Compound & Symmetry & Theory & E$_{onset}$ (direct absorption, α = 10/μm) [eV] \\
\hline
MgCu$_2$F$_6$ & Pnnm & ML-r2SCAN+U shifted to the HSE06 gap & 5.12 \\
Nd$_2$Mn$_2$O$_7$ & Cmc2$_1$ & ML-r2SCAN+U shifted to the HSE06 gap & 3.23 \\
HPuO4 & P21/c & ML-r2SCAN shifted to the HSE06 gap & 3.41 \\
Sr$_2$SO$_5$ & I-43m & ML-r2SCAN shifted to the HSE06 gap & 7.85 \\
Ba2MnH6 & Fm-3m & ML-r2SCAN shifted to the HSE06 gap & 4.09 \\
ordered MgSe$_{0.75}$S$_{0.25}$ & P-43m & ML-r2SCAN shifted to the HSE06 gap + SOC & 4.73 \\
NaScF$_6$ & R3m & ML-r2SCAN shifted to the HSE06 gap & 4.79 \\
NaCeNiF$_6$ & P-31c & ML-r2SCAN+U shifted to the HSE06 gap & 8.26 \\
LaFeF$_6$ & Cmcm & ML-r2SCAN shifted to the HSE06 gap & 6.18 \\
Br3 Cl3 Gd1 K3 & R3 & ML-r2SCAN+rVV10 shifted to the HSE06 gap & 6.63 \\
CuZr$_2$N$_3$ & P6$_3$/mmc & ML-r2SCAN shifted to the HSE06 gap & 2.73 \\
Ba$_6$Gd$_2$Te$_3$O$_{18}$ & I4/mmm & ML-r2SCAN shifted to the HSE06 gap & 5.73 \\
Y$_{10}$H$_8$MnN$_{14}$ & P-1 & ML-r2SCAN+rVV10 shifted to the HSE06 gap & 2.74 \\
AgInSiTe4 & I-4 & ML-r2SCAN shifted to the HSE06 gap + SOC & 2.24 \\
Li₂Bi₂SeSO₂ & Pca2₁, orthorhombic & ML-r2SCAN shifted to the HSE06 gap + SOC & 1.63 \\
Cs$_3$Sr$_6$Np$_5$PbBr$_{32}$ & P2/m & ML-r2SCAN+rVV10 shifted to the HSE06 gap & 4.84 \\
Ba$_7$Ge$_6$Te$_{11}$Se$_2$ & R3m & ML-r2SCAN+rVV10 shifted to the HSE06 gap & 2.05 \\
NaSbN2 & R-3m & ML-r2SCAN+rVV10 shifted to the HSE06 gap & 3.92 \\
Ba$_2$NaSnSb$_2$N$_3$ & C2/c & ML-r2SCAN+rVV10 shifted to the HSE06 gap & 1.63 \\
K$_2$Na$_2$CeO$_4$ & C2/m & ML-r2SCAN shifted to the HSE06 gap & 4.46 \\
potassium perchlorate & I4$_1$/a & ML-r2SCAN shifted to the HSE06 gap & 9.15 \\
InFe$_2$Cu$_{21}$Bi$_2$O$_{19}$ & P-1 & ML-r2SCAN+U shifted to the HSE06 gap & 2.36 \\
Na$_2$BaPbCl$_6$ & R3 & ML-r2SCAN+rVV10 shifted to the HSE06 gap & 5.44 \\
Rh$_2$Te$_2$IBr & Cm & ML-r2SCAN+rVV10 shifted to the HSE06 gap & 1.79 \\